Source of all values: a machine-learned model estimating the named method's output, not calculations or measurements. Some random noise has been added.

What does ML-r2SCAN+rVV10 give for the impurity-modified work of separation of an interface holding 1.3e15 atoms/cm² of Cl between Ga(010) and WSi-ended W5Si3(110) (W5Si3 structure) (remark: this method has passed no lab check, and failed one on pairs that react)? 1.6 J/m2.
ML-r2SCAN predicts the relaxed separation work (lower of the values for leaving the impurity on the film or on the substrate) for Pt(001) on IrO2(110) (rutile structure) with N at a dose of 8.0e14 cm^-2 between them (remark: not checked against measurements) to be 0.7 J/m2.
The predicted relaxed work of separation (cost per unit area of detaching the film, with the impurity on the more favourable face) for a layer of Pd(111) on a substrate of polar orthorhombic hafnia-type ZrO2(110) with N at an areal density of 8.1 nm^-2 sandwiched between them (remark: this method failed a lab check: a work of adhesion's change between two substrates), using ML-r2SCAN+rVV10, is 0.7 J/m².
Entry for interstitial Au at the interface that Si(001) forms with Hf3Ge2 (remark: an idealized interface): ML-r2SCAN interface segregation energy (lowest-energy interface site minus semiconductor bulk site) = about -2.5 eV.
The ML-HSE06 prediction for the neutral binding energy (referenced to the two isolated neutral defects, positive if pairing is favoured) of the centre in SiGe resulting from the capture of interstitial Cu by an empty Si lattice site is 3.1 eV.
The ML-r2SCAN prediction for the segregation energy (dopant energy at the best interface site minus that inside the semiconductor) of Mn at an interstitial site at the interface that Si(111) forms with Hf3Si2 (remark: an idealized interface) is -2.7 eV.
For vanadium on a host lattice site as a nearest neighbour of Al at a site normally held by Si in Si, the neutral-pair binding energy (positive when the pair is more stable than its separate neutral parts) expected from ML-HSE06 is 1.02 eV.
When a defect pair in SrTiO3 (I4/mcm) with Ga substituting for Ti next to an interstitial N atom is treated with ML-HSE06, the binding energy (drop in energy from two distant neutral defects to one neutral pair) is about 0.4 eV.
